Task: estimate the ML-hybrid DFT (HSE06) result for the BaInAlTe$_4$ (100) surface (space group P4/nbm) (from the bulk band edges).
Answer: ionization potential 5.9 eV

Task: estimate the ML-hybrid DFT (HSE06) result for the (001) surface of Ba2AlO3F (space group P4/nmm) (from the bulk band edges).
Answer: ionization potential 3.7 eV

Q: What does ML-hybrid DFT (HSE06) give for the indium trifluoride (0001) surface (space group R$\bar{3}$c) (from the bulk band edges)?
A: The ionization potential is 12.1 eV.

Q: What does ML-hybrid DFT (HSE06) give for the Ga$_2$SbP (001) surface (space group I$\bar{4}$2d) (from the bulk band edges)?
A: The ionization potential is 4.9 eV.

Q: What does ML-hybrid DFT (HSE06) give for the LaAuS$_4$ (102) surface (space group P2/c) (from the bulk band edges)?
A: The ionization potential is 5.9 eV.

Task: estimate the ML-hybrid DFT (HSE06) result for the HgBe$_7$Te$_8$ (01$\bar{1}$5) surface (space group R3m) (from the bulk band edges).
Answer: ionization potential 5.2 eV

Task: estimate the ML-DFT (r2SCAN) result for the LiTh$_2$Ag$_3$Sn$_2$F$_{16}$ (106) surface (space group P2/m) (from the bulk band edges).
Answer: ionization potential 6.2 eV

Task: estimate the ML-hybrid DFT (HSE06) result for the strontium selenogallate (011) surface (space group Cccm) (from the bulk band edges).
Answer: ionization potential 6.6 eV

Task: estimate the ML-r2SCAN+rVV10 result for the (100) surface of Ba9InGa2Sb9 (space group Cmce) (from the bulk band edges).
Answer: ionization potential 3.6 eV

Task: estimate the ML-hybrid DFT (HSE06) result for the Sr$_2$AgFeO$_6$ (010) surface (space group P$\bar{1}$) (from the bulk band edges).
Answer: ionization potential 6.4 eV

Task: estimate the ML-r2SCAN+rVV10 result for the K$_2$Ge$_2$Se$_5$ (100) surface (space group C2/c) (from the bulk band edges).
Answer: ionization potential 5.3 eV

Q: What does ML-hybrid DFT (HSE06) give for the K$_7$NbP$_4$ (010) surface (space group Pmn2$_1$) (from the bulk band edges)?
A: The ionization potential is 2.4 eV.

Q: What does ML-DFT (r2SCAN) give for the BaCuAs$_2$O$_7$ (01$\bar{1}$) surface (space group P$\bar{1}$) (from the bulk band edges)?
A: The ionization potential is 6.6 eV.

Q: What does ML-hybrid DFT (HSE06) give for the (001) surface of NaMgP (space group P4/nmm) (from the bulk band edges)?
A: The ionization potential is 3.2 eV.

Q: What does ML-DFT (r2SCAN) give for the (011) surface of Nd3TaO7 (space group Cmcm) (from the bulk band edges) (remark: 4f levels left out)?
A: The ionization potential is 6.2 eV.

Q: What does ML-DFT (r2SCAN) give for the SbBiO$_3$ (10$\bar{1}$1) surface (space group R$\bar{3}$) (from the bulk band edges)?
A: The ionization potential is 5.2 eV.

Task: estimate the ML-DFT (r2SCAN) result for the L21 Ru$_2$ZrSn (111) surface (from the bulk band edges).
Answer: ionization potential 2.7 eV

Q: What does ML-DFT (r2SCAN) give for the K$_6$Rb$_9$SnOs$_2$O$_{18}$ (001) surface (space group P$\bar{4}$m2) (from the bulk band edges)?
A: The ionization potential is 2.1 eV.

Task: estimate the ML-hybrid DFT (HSE06) result for the Ba$_2$MgP$_2$ (110) surface (space group Cmc2$_1$) (from the bulk band edges).
Answer: ionization potential 3.2 eV

Task: estimate the ML-hybrid DFT (HSE06) result for the NbAlC$_2$ (010) surface (space group Pmc2$_1$) (from the bulk band edges).
Answer: ionization potential 5.0 eV

Task: estimate the ML-DFT (r2SCAN) result for the La$_2$MoO$_6$ (0001) surface (space group P$\bar{3}$) (from the bulk band edges).
Answer: ionization potential 6.2 eV

Task: estimate the ML-DFT (r2SCAN) result for the (51-2) surface of Cs4SnGe8 (space group Cm) (from the bulk band edges).
Answer: ionization potential 3.2 eV

Q: What does ML-hybrid DFT (HSE06) give for the BaNiF$_5$ (001) surface (space group Immm) (from the bulk band edges)?
A: The ionization potential is 9.5 eV.

Task: estimate the ML-r2SCAN+rVV10 result for the (130) surface of NaAlHBr4Cl (space group Cm) (from the bulk band edges).
Answer: ionization potential 7.4 eV